Properties predicted by machine learning for real and hypothetical materials (not simulated directly).

## Zr4BiSbS4 [P63/mmc]
ML-r2SCAN+rVV10 results
Im ε_inter at ħω = 5 eV: 7.95

## orthorhombic C4 Fe1 K2 O4 [Fddd]
ML-r2SCAN+rVV10 results
E_coh: 5.48 eV/atom

## trigonal Ag2 Ca1 S2 [P3̄m1], Ag vacancy
ML-r2SCAN with HSE06 band edges results
remark: further charges may be stable
(0/-) charge transition level below the CBM: 1.85 eV

## ScSb3Te6 [R-3m], Se on Sb's site, in the growth that favours it most
ML-r2SCAN+rVV10 with HSE06 band edges results
remark: further charges may be stable
formation energy (charge -1, Fermi level at VBM): 1.77 eV

## orthorhombic N1 P1 Ti1 Zn1 [P2₁2₁2₁]
ML-r2SCAN+rVV10 results
predicted direct band gap: 0.70 eV

## hexagonal Br3 Tl1 V1 [P6₃/mmc], at 300 K
ML-r2SCAN+U+rVV10 results
lattice thermal conductivity at a grain size of 100 nm: 0.75 W/(m K)

## orthorhombic Ba1 Ca1 Se6 Si2 [Cmcm]
ML-r2SCAN shifted to the HSE06 gap results
Abbe number: 13.6

## tetragonal Ag1 Pd2 Rh3 [P4/mmm]
ML-r²SCAN results
D(EF): 1.26 per eV per atom

## InV5W6 [Immm]
ML-r²SCAN results
bare Drude plasma energy: 4.18 eV

## hexagonal Mn1 Rb6 Te4 [P6₃mc], neutral Te vacancy
ML-r2SCAN+rVV10 results
change in net spin moment caused by a single vacancy: 0.002 μ_B

## orthorhombic Al1 La2 Ti1 [Pmm2]
ML-r²SCAN results
transverse wave speed cT: 2.20 km s⁻¹

## hexagonal Sc2 Y3 Zn3 [P6₃/mcm]
ML-r²SCAN results
reflectance at a wavelength of 550 nm: 53.7 %

## monoclinic F4 K1 Na1 Pb1 [C2/c]
ML-r2SCAN shifted to the HSE06 gap results
refractive index at 589 nm for light polarized along c: 1.60

## amorphous Ga₅₃Ag₃₆S₁₁ (at.%)
ML-r2SCAN+rVV10 results
remark: a learned potential made the glass
average bond length: 2.685 Å

## orthorhombic As2 Pd1 Sr1 [Cmcm]
ML-r²SCAN results
width of the photon-energy range with hyperbolic dispersion: 0.001 eV

## CaMg3GeN4 [I41/a]
ML-r²SCAN results
C12: 76 GPa